Learned estimates of DFT results for real and hypothetical materials (not calculations):

With ML-HSE06+SOC, we obtain for a Zn0.1875Mg0.8125Se0.6875Te0.3125/Zn0.875Cd0.125S0.5Te0.5 heterostructure, (110) orientation, at the in-plane lattice constant of InP (remark: this method failed a lab check) a conduction-band offset (Zn0.875Cd0.125S0.5Te0.5 minus Zn0.1875Mg0.8125Se0.6875Te0.3125) of -0.33 eV.
With ML-HSE06+SOC, we obtain for In0.375Ga0.625Sb/InP on AlSb(001) (remark: this method failed a lab check) a conduction-band offset (InP minus In0.375Ga0.625Sb) of -0.31 eV.
Calculations on an Al0.5Ga0.5Sb/MgSe0.3125Te0.6875 heterostructure, (001) orientation, at the in-plane lattice constant of InAs with ML-HSE06+SOC (remark: this method failed a lab check) yield a conduction-band offset (MgSe0.3125Te0.6875 minus Al0.5Ga0.5Sb) of 0.11 eV.
Calculations on AlAs0.5Sb0.5/In0.25Ga0.75As0.6875Sb0.3125 on InP(001) with ML-HSE06+SOC (remark: this method failed a lab check) yield a conduction-band offset (In0.25Ga0.75As0.6875Sb0.3125 minus AlAs0.5Sb0.5) of -0.65 eV.
With ML-HSE06+SOC, we obtain for an Al0.375Ga0.625As/In0.875Ga0.125As heterostructure, (001) orientation, at the in-plane lattice constant of InP (remark: this method failed a lab check) a conduction-band offset (In0.875Ga0.125As minus Al0.375Ga0.625As) of -0.72 eV.
Calculations on a GaAs0.25Sb0.75/In0.0625Al0.9375As heterostructure, (110) orientation, at the in-plane lattice constant of GaSb with ML-HSE06+SOC (remark: this method failed a lab check) yield a conduction-band offset (In0.0625Al0.9375As minus GaAs0.25Sb0.75) of 0.20 eV.
With ML-HSE06+SOC, we obtain for an In0.1875Al0.8125As0.1875Sb0.8125/In0.1875Al0.75Ga0.0625As0.9375Sb0.0625 heterostructure, (001) orientation, at the in-plane lattice constant of In0.75Al0.25As (remark: this method failed a lab check) a conduction-band offset (In0.1875Al0.75Ga0.0625As0.9375Sb0.0625 minus In0.1875Al0.8125As0.1875Sb0.8125) of -0.29 eV.
With ML-HSE06+SOC, we obtain for GaP0.5625Sb0.4375/Hg0.4375Zn0.125Mg0.4375S0.75Te0.25 on GaSb(110) (remark: this method failed a lab check) a conduction-band offset (Hg0.4375Zn0.125Mg0.4375S0.75Te0.25 minus GaP0.5625Sb0.4375) of -0.18 eV.
Calculations on an In0.4375Al0.5625As/In0.625Ga0.375As heterostructure, (001) orientation, at the in-plane lattice constant of GaAs with ML-HSE06+SOC (remark: this method failed a lab check) yield a conduction-band offset (In0.625Ga0.375As minus In0.4375Al0.5625As) of -0.67 eV.
With ML-HSE06+SOC, we obtain for an AlAs0.6875P0.3125/GaP heterostructure, (001) orientation, at the in-plane lattice constant of GaAs (remark: this method failed a lab check) a conduction-band offset (GaP minus AlAs0.6875P0.3125) of 0.06 eV.
Calculations on a GaSb/In0.75Al0.25As0.5P0.5 heterostructure, (110) orientation, at the in-plane lattice constant of GaSb with ML-HSE06+SOC (remark: this method failed a lab check) yield a conduction-band offset (In0.75Al0.25As0.5P0.5 minus GaSb) of -0.61 eV.
Calculations on an In0.375Al0.625Sb/In0.5Al0.5As heterostructure, (001) orientation, at the in-plane lattice constant of InP with ML-HSE06+SOC (remark: this method failed a lab check) yield a conduction-band offset (In0.5Al0.5As minus In0.375Al0.625Sb) of -0.35 eV.
With ML-HSE06+SOC, we obtain for a GaP0.3125Sb0.6875/In0.125Al0.1875Ga0.6875As heterostructure, (001) orientation, at the in-plane lattice constant of Zn0.375Cd0.625Se (remark: this method failed a lab check) a conduction-band offset (In0.125Al0.1875Ga0.6875As minus GaP0.3125Sb0.6875) of -0.37 eV.
Calculations on an In0.5625Ga0.4375As0.0625P0.9375/Hg0.3125Zn0.6875S0.75Te0.25 heterostructure, (110) orientation, at the in-plane lattice constant of Ge with ML-HSE06+SOC (remark: this method failed a lab check) yield a conduction-band offset (Hg0.3125Zn0.6875S0.75Te0.25 minus In0.5625Ga0.4375As0.0625P0.9375) of -0.49 eV.
With ML-HSE06+SOC, we obtain for a Si/Si0.15625Ge0.84375 heterostructure, (001) orientation, at the in-plane lattice constant of Ge (remark: this method failed a lab check) a conduction-band offset (Si0.15625Ge0.84375 minus Si) of 0.78 eV.
Calculations on a GaN/In0.0625Al0.625Ga0.3125N heterostructure, (10−10) orientation, at the in-plane lattice constant of AlN with ML-HSE06+SOC (remark: this method failed a lab check) yield a conduction-band offset (In0.0625Al0.625Ga0.3125N minus GaN) of 0.44 eV.
Calculations on a GaN/Mg0.3125Zn0.6875O heterostructure, (0001) orientation, at the in-plane lattice constant of GaN with ML-HSE06+SOC (remark: this method failed a lab check) yield a conduction-band offset (Mg0.3125Zn0.6875O minus GaN) of 0.05 eV.
Calculations on GaP/Al0.5625Ga0.4375As on AlAs0.75P0.25(001) with ML-HSE06+SOC (remark: this method failed a lab check) yield a conduction-band offset (Al0.5625Ga0.4375As minus GaP) of 0.24 eV.
Calculations on a Si0.09375Ge0.90625/In0.4375Al0.375Ga0.1875As heterostructure, (001) orientation, at the in-plane lattice constant of AlAs0.5625Sb0.4375 with ML-HSE06+SOC (remark: this method failed a lab check) yield a conduction-band offset (In0.4375Al0.375Ga0.1875As minus Si0.09375Ge0.90625) of 0.18 eV.
With ML-HSE06+SOC, we obtain for a CdS/In0.875Ga0.125As heterostructure, (001) orientation, at the in-plane lattice constant of InP (remark: this method failed a lab check) a conduction-band offset (In0.875Ga0.125As minus CdS) of -0.26 eV.
With ML-HSE06+SOC, we obtain for a Si0.96875Sn0.03125/In0.0625Al0.75Ga0.1875As0.5P0.5 heterostructure, (001) orientation, at the in-plane lattice constant of Si0.5Sn0.5 (remark: this method failed a lab check) a conduction-band offset (In0.0625Al0.75Ga0.1875As0.5P0.5 minus Si0.96875Sn0.03125) of 0.64 eV.
Calculations on a Si0.78125Ge0.21875/In0.4375Ga0.5625P heterostructure, (001) orientation, at the in-plane lattice constant of Ge with ML-HSE06+SOC (remark: this method failed a lab check) yield a conduction-band offset (In0.4375Ga0.5625P minus Si0.78125Ge0.21875) of 0.66 eV.
Calculations on an InAs0.125P0.875/AlAs heterostructure, (001) orientation, at the in-plane lattice constant of In0.55Ga0.45As with ML-HSE06+SOC (remark: this method failed a lab check) yield a conduction-band offset (AlAs minus InAs0.125P0.875) of 0.38 eV.
Calculations on In0.3125Al0.6875P/In0.8125Al0.1875As0.125P0.875 on In0.49Ga0.51As(110) with ML-HSE06+SOC (remark: this method failed a lab check) yield a conduction-band offset (In0.8125Al0.1875As0.125P0.875 minus In0.3125Al0.6875P) of -0.07 eV.